{"compound": "RhAs contact to 4H-SiC(000-1)", "method": "ML-r²SCAN with HSE06 band edges", "remark": "this method failed a lab check", "Schottky barrier Φn [eV]": 1.16}
{"compound": "MgZn4InAlO8", "space_group": "P21/c", "system": "(001) surface, from the bulk band edges", "method": "ML-HSE06", "ionization potential [eV]": 7.32}
{"compound": "MnV2Ga9Pt9", "space_group": "P2/c", "method": "ML-r2SCAN", "bulk modulus [GPa]": 166}
{"compound": "amorphous 67.5SiO₂–22.7Y₂O₃–9.8SrO (mol%)", "method": "an ML model of a learned potential", "mass density (ρ) [g/cm³]": 3.61}
{"compound": "YSe on Si(110), with segregated Sb", "method": "ML-r²SCAN with HSE06 band edges", "remark": "this method failed a lab check", "Schottky barrier Φn [eV]": 0.55}
{"compound": "amorphous Si89Y7Al4 oxide", "method": "ML-HSE06", "remark": "a learned potential made the glass", "predicted electronic gap counting tail states [eV]": 6.18}
{"compound": "amorphous 47.9TiO₂–19.8Ta₂O₅–32.3HfO₂ (mol%)", "method": "ML-r2SCAN", "remark": "a learned potential made the glass", "static k value": 21.9}
{"compound": "Hf₂VAl", "space_group": "P4/mmm, No. 123", "system": "Hf–V antisite pair, charge: 0", "method": "ML-r2SCAN", "antisite pair formation energy (nearby sites) [eV]": 0.78}
{"compound": "amorphous Ga25Si25S23Te27", "method": "ML-r²SCAN+D3", "remark": "a learned potential made the glass", "formation energy per atom [eV atom⁻¹]": -0.27}
{"compound": "bilayer CrCuP₂Se₆", "method": "ML-r²SCAN+rVV10", "remark": "this method failed a lab check", "energy per unit area required to separate the layers [J/m2]": 0.274}
{"compound": "ordered BaIn₀.₅Ga₂Al₁.₅", "space_group": "P-4m2, No. 115", "method": "ML-r2SCAN", "formation energy [eV atom⁻¹]": -0.42}
{"compound": "interface between Al(001) and tungsten carbide-structured MoC(10−10)", "method": "ML-r²SCAN+rVV10", "remark": "this method failed a lab check", "reversible work per unit area to separate the interface into two free surfaces [J/m2]": 3.70}
{"compound": "HfSe₂(0001) [P-3m1] on SiC(110) [F-43m]", "method": "ML-r²SCAN+rVV10", "remark": "this method failed a lab check", "work per unit area to separate the interface into two free surfaces [J/m2]": 0.33}
{"compound": "Zn₆Se₅S", "space_group": "C2/m, No. 12", "system": "Se vacancy defect (VSe)", "method": "ML-DD-RSH-CAM", "remark": "further charges may be stable", "charge-state transition level (+/0) referenced to the VBM [eV]": 1.63}
{"compound": "perovskite calcium stannate", "method": "ML-r2SCAN", "remark": "without LO-TO splitting", "highest optical phonon frequency at Γ [1/cm]": 731}
{"compound": "thorium oxyselenide", "space_group": "P4/nmm, No. 129", "system": "O-site F (FO)", "method": "ML-HSE06", "remark": "further charges may be stable", "charge-state transition level (0/-) referenced to the VBM [eV]": 2.12}
{"compound": "LiSi2N3", "space_group": "C2/m", "method": "ML-r²SCAN+rVV10", "bulk modulus [GPa]": 211}
{"compound": "Ru₇B₃(0001) [P6₃mc] on a Sb₂Te₃(0001) [R-3m] substrate", "method": "ML-r²SCAN+rVV10 with HSE06 band edges", "remark": "this method failed a lab check", "Schottky barrier Φn [eV]": -0.09}
{"compound": "amorphous Hf₀.₅₆Al₀.₂₄Y₀.₂O₁.₀₀₄N₀.₅₁₇", "method": "ML-r²SCAN with HSE06's shift", "remark": "a learned potential made the glass; this method failed a lab check", "predicted optical band gap (Tauc) [eV]": 3.74}
{"compound": "amorphous As₂₈Te₂₉Se₄₃", "method": "ML-r²SCAN+D3", "remark": "a learned potential made the glass", "formation energy per atom [eV atom⁻¹]": 0.04}
{"compound": "Fm-3m Cu(100) on I-43d Cu15Si4(100)", "method": "ML-r²SCAN+rVV10", "remark": "this method failed a lab check", "work per unit area to separate the interface into two free surfaces [J/m2]": 3.18}
{"compound": "calcium telluride", "space_group": "P6₃mc, No. 186", "method": "ML-r2SCAN", "εs": 6.47}
{"compound": "BiSc₀.₅Al₀.₅O₃/NaSbO₃ heterostructure, (001) orientation, at the in-plane lattice constant of NaTa₀.₂₅Nb₀.₇₅O₃", "method": "an ML model of a dielectric-dependent hybrid + spin-orbit coupling", "remark": "this method failed a lab check", "conduction-band offset (NaSbO₃ minus BiAl₀.₅Sc₀.₅O₃) [eV]": -1.39}
{"compound": "tantalum", "space_group": "P6₃/mmc, No. 194", "system": "dilute Te impurity", "method": "ML-r2SCAN", "dissolution energy from the elemental solute [eV]": 0.13}
{"compound": "V(110) [Im-3m] on CaPbS₃(100) [Pm-3m]", "method": "ML-r²SCAN+rVV10", "remark": "this method failed a lab check", "work per unit area to separate the interface into two free surfaces [J/m2]": 3.70}
{"compound": "LaPd4Au2", "space_group": "I4/mmm", "method": "ML-r2SCAN", "bulk modulus [GPa]": 135}
{"compound": "bilayer MgCl₂", "method": "ML-r²SCAN+rVV10", "remark": "this method failed a lab check", "energy per unit area required to separate the layers [J/m2]": 0.168}
{"compound": "a-SiO₂/aluminum oxide/a-HfO₂ heterostructure with an interlayer cation sheet density of 3.6×10¹⁴ cm⁻²", "method": "ML-r2SCAN", "remark": "a learned potential made the glass; this method failed a lab check; the HfO2 is largely crystalline", "threshold voltage shift ΔVth [V]": 0.200}
{"compound": "Ra5Ge3F", "space_group": "I4/mcm", "method": "ML-r2SCAN", "plasma frequency ωp [eV]": 1.14}
{"compound": "Hf₃Rh₅ contact to Si(001), with interfacial Ge", "method": "ML-r²SCAN with HSE06 band edges", "remark": "this method failed a lab check", "Schottky barrier Φn [eV]": 0.55}
{"compound": "molybdenum dihydride", "space_group": "I4/mmm, No. 139", "system": "(411) face", "method": "ML-r2SCAN", "work function Φ [eV]": 4.28}
{"compound": "Cr", "space_group": "Im-3m", "system": "dilute Zr solute", "method": "ML-r2SCAN", "dissolution energy from the elemental solute [eV]": 1.79}